Compound, Space group, System, Method, Energy to exchange two nearby atoms [eV]
KNaPdF6, P312, "palladium–sodium anti-site defect pair, charge: 0", ML-DFT (r2SCAN), 3.0
AgZr2S4, Fd-3m, "silver–zirconium anti-site defect pair, charge: 0", ML-DFT (r2SCAN), 1.4
Zr3Pb2C2, R-3m, "lead–zirconium anti-site defect pair, charge: 0", ML-DFT (r2SCAN), 4.5
Mg2Ga2Se4S, P-3m1, "Se and Mg on each other's sites, charge: 0", ML-DFT (r2SCAN), 3.6
BaYCuS3, P21/m, "S and Ba on each other's sites, charge: 0", ML-r2SCAN+rVV10, 5.4
Ta10Al6B, P-31m, "aluminum–tantalum anti-site defect pair, charge: 0", ML-DFT (r2SCAN), 1.6
Zr4HfBi2, Fdd2, "bismuth–zirconium anti-site defect pair, charge: 0", ML-DFT (r2SCAN), 2.0
Sr5Ga5O13, P4/m, "gallium–strontium anti-site defect pair, charge: 0", ML-r2SCAN+U, 3.1
CaMoSi3, P2_1/m, "calcium–molybdenum anti-site defect pair, charge: 0", ML-DFT (r2SCAN), 3.0
Li8Pb3, R-3m, "Li and Pb on each other's sites, charge: 0", ML-DFT (r2SCAN), 1.0
lutetium tantalate, P2/c, "tantalum–lutetium anti-site defect pair, charge: 0", ML-DFT (r2SCAN), 2.2
Nb4W5Bi, P4/m, "tungsten–bismuth anti-site defect pair, charge: 0", ML-DFT (r2SCAN), 1.5
ScAu2, I4/mmm, "gold–scandium anti-site defect pair, charge: 0", ML-DFT (r2SCAN), 3.0
ordered Al0.3Ga0.7, Im-3m, "gallium–aluminum anti-site defect pair, charge: 0", ML-DFT (r2SCAN), 0.1
SrMgAg2, Pnma, "strontium–silver anti-site defect pair, charge: 0", ML-DFT (r2SCAN), 1.8
Al3V14Ga2Ni28Sn3, Cmmm, "tin–vanadium anti-site defect pair, charge: 0", ML-DFT (r2SCAN), 0.4
C5A3 (pentacalcium trialuminate), -, "aluminum–calcium anti-site defect pair, charge: 0", ML-DFT (r2SCAN), 2.3
Y3PtIn5, P-62m, "indium–platinum anti-site defect pair, charge: 0", ML-DFT (r2SCAN), 1.0
Ba3AuIn3, C2/m, "gold–barium anti-site defect pair, charge: 0", ML-DFT (r2SCAN), 1.8
Ba3MgGe2O8, P-3m1, "magnesium–germanium anti-site defect pair, charge: 0", ML-DFT (r2SCAN), 2.6
Cu2HgSiTe4, I-42m, "copper–mercury anti-site defect pair, charge: 0", ML-r2SCAN+rVV10, 0.3
ScY3S6, Pnma, "scandium–yttrium anti-site defect pair, charge: 0", ML-DFT (r2SCAN), 0.3
Hf4C3Sb, P6_3/mmc, "hafnium–carbon anti-site defect pair, charge: 0", ML-DFT (r2SCAN), 9.3
Fe6Ge5, C2/m, "iron–germanium anti-site defect pair, charge: 0", ML-DFT (r2SCAN), 1.0
SnRu3Au3, Pnma, "gold–ruthenium anti-site defect pair, charge: 0", ML-DFT (r2SCAN), 0.3
GeGa2, I4/mmm, "gallium–germanium anti-site defect pair, charge: 0", ML-DFT (r2SCAN), 0.2
Mn3Te, I-4, "manganese–tellurium anti-site defect pair, charge: 0", ML-DFT (r2SCAN), 1.9
ordered Hf0.75Zr0.125Ti0.125, Amm2, "titanium–hafnium anti-site defect pair, charge: 0", ML-DFT (r2SCAN), 0.0
Y2Ge3, P4/mbm, "yttrium–germanium anti-site defect pair, charge: 0", ML-DFT (r2SCAN), 3.2
Y2OS2, P4/nmm, "oxygen–sulfur anti-site defect pair, charge: 0", ML-r2SCAN+rVV10, 2.7
TiFe, P4/nmm, "iron–titanium anti-site defect pair, charge: 0", ML-DFT (r2SCAN), 1.2
CaLa2Pt10Au3, I4/mmm, "gold–platinum anti-site defect pair, charge: 0", ML-DFT (r2SCAN), -0.1